These calculated values have been blurred a little, so none is exact

According to approximate HSE06, a vacancy of S next to a vacancy of S in 2H-MoS2 (remark: v_S–v_S(-3) has its parts in two layers; v_S–v_S(-4) has its parts in two layers; v_S–v_S(-4) may not be converged; at or just beyond a band edge in HSE06) has a -3/-4 level, VBM-referenced of 1.34 eV.